# ML estimates

formula; method; remark; work of separation [J/m²]
CoGe(110) (C2/m)/TcP3(100) (Pnma); ML-r²SCAN+rVV10; this method failed a lab check; 2.8